crystal & symmetry & method & result \\
\hline
MgBa$_2$Te$_3$ & R$\bar{3}$c & ML-r2SCAN+rVV10 and r2SCAN & Fröhlich α (holes) 1.9 \\
MgGeAuZn & F$\bar{4}$3m & ML-DFT (r2SCAN) & optical reflectivity R at 633 nm 68 % \\